ML estimates for possibly hypothetical materials (not calculations).

crystal & symmetry & theory & predicted VBM–CBM gap [eV] \\
\hline
RhGa$_{2}$Al$_{3}$ intermetallic & P-3m1 & ML-r²SCAN & 0.0 \\